## Hf (P63/mmc), dilute Pd solute
ML-r²SCAN results
E_sol relative to the pure solute element: -0.3 eV

## film of cubic RuAl(110) on orthorhombic BaSiN2(010)
ML-r²SCAN+rVV10 with HSE06 band edges results
remark: this method failed a lab check
electron barrier height: 3.7 eV

## ZnSe/In0.875Al0.125As0.4375P0.5625 heterojunction, strained to InSb (001)
ML-HSE06 with spin–orbit coupling results
remark: this method failed a lab check
conduction band offset E_c(In0.875Al0.125As0.4375P0.5625) − E_c(ZnSe): -0.1 eV

## GaTe monolayer on a ZrSiSe electrode
ML-r²SCAN+rVV10 with HSE06 band edges results
remark: this method failed a lab check
electron barrier height: 1.3 eV

## Si/Ge0.0625Si0.9375 heterojunction, strained to Si (001)
ML-HSE06 with spin–orbit coupling results
remark: this method failed a lab check
conduction band offset E_c(Si0.9375Ge0.0625) − E_c(Si): 0.0 eV

## orthorhombic Ag3TaSe2Te2 (Cmm2, no. 35)
ML-r²SCAN and r²SCAN+rVV10 results
ε_inf: 6.0

## Fm-3m LaMg3(111) on P-3m1 BaMg2P2(0001), fit 2
ML-r²SCAN+rVV10 with HSE06 band edges results
remark: this method failed a lab check
electron barrier height: 0.2 eV

## interface between Pt2Te3 and 6H-SiC(0001)
ML-r²SCAN with HSE06 band edges results
remark: this method failed a lab check
electron barrier height: 0.8 eV

## triclinic ZrTi3O8 (P-1, no. 2), evaluated at temperature T = 300 K
ML-r²SCAN results
isotopically pure lattice thermal conductivity: 4 W m-1 K-1

## glassy Ag0.26Te0.34Se0.4
ML-r²SCAN+rVV10 results
remark: a learned potential made the glass
energy of formation: 0.0 eV atom⁻¹

## In0.5Ga0.5As0.9375Sb0.0625/Mg0.6875Zn0.3125Te heterojunction, strained to InP (001)
ML-HSE06 with spin–orbit coupling results
remark: this method failed a lab check
conduction band offset E_c(Zn0.3125Mg0.6875Te) − E_c(In0.5Ga0.5As0.9375Sb0.0625): 1.3 eV

## rhombohedral GaTi3N4 (R3m, no. 160)
ML-r²SCAN results
shear modulus G: 135 GPa